This document contains no calculations or measurements, only machine-learned estimates of what each named method would give. Some random noise has been added.

With ML-estimated HSE06, the defect binding energy (pair and separate parts all uncharged, positive means bound) for Zr substituting for Ge as a nearest neighbour of C on the Si sublattice in SiGe, ordered as zinc blende (the real alloy is random) is 1.6 eV.
As for P on the Ge sublattice and Be substituting for Si on neighbouring sites in SiGe (F-43m), the pairing energy (isolated neutral defects minus neutral pair, positive if bound) with ML-estimated HSE06 comes out at about 1.8 eV.
At the ML-estimated r2SCAN level, the relaxed work of separation for MnP-type NiGe(111) covered first with a sheet density of 1.1e15 Cl atoms per cm² and then with Os(0001) (remark: not checked against measurements) is about 0.3 J/m².
For the In_Si substitutional defect at the interface that Si(001) forms with Y3Au2 (relaxed from COD 2018283) (remark: an idealized interface), the interfacial segregation energy at the ML-estimated r2SCAN level of theory is -1.6 eV.
Density functional theory with ML-estimated r2SCAN puts the dopant segregation energy (best interface site relative to the semiconductor interior, negative if the interface is preferred) for a single Ti interstitial sitting between the Sc3Si5 film and the Si(001) surface (remark: an idealized interface) at -1.4 eV.
For the Sb(0001)/fluorite-type SrF2(111) junction incorporating an amount of P equivalent to 3/4 ML (remark: this method failed a lab check: a work of adhesion's change between two substrates), the ML-estimated r2SCAN+rVV10 relaxed film-substrate work of separation is 0.5 J/m2.
[ML-estimated r2SCAN] The bulk-to-interface transfer energy (dopant energy at the best interface site minus that in the semiconductor) for substitutional As on the Si site placed at the amorphous Y0.8Sr0.2O1.4-on-Si(001) interface (remark: an idealized interface; a learned potential made the glass) is about -0.14 eV.
With ML-estimated r2SCAN, the relaxed work of separation (cost per unit area of detaching the film, with the impurity on the more favourable face) for the Ag(111)/baddeleyite-type ZrO2(-111) junction incorporating Cl at 13.5 atoms per nm² (remark: not checked against measurements) is about 0.28 J/m².
Question: For the interface between Ni(111) and rock salt-type ZrN(110) containing O at a coverage of 0.65 ML (remark: this method has passed no lab check, and failed one on pairs that react), what is the relaxed film-substrate work of separation in ML-estimated r2SCAN+rVV10? Answer: 1.2 J/m2.
For the Nb-on-Si substitution paired with Au on the Ge sublattice at nearest-neighbour distance in SiGe, ordered as zinc blende (the real alloy is random), the pairing energy (isolated neutral defects minus neutral pair, positive if bound) expected from ML-estimated HSE06 is 1.20 eV.
As for a pair of adjacent defects in rutile GeO2 comprising a single O vacancy and substitutional F on the O site (remark: all defects neutral), the binding energy with ML-estimated HSE06 comes out at about -0.7 eV.
When TiO2 (P42/mnm) containing one Co atom in an interstitial position and As occupying one Ti site as nearest neighbours is treated with ML-estimated HSE06, the pair binding energy (neutral charge states, negative if unbound) is about 0.5 eV.
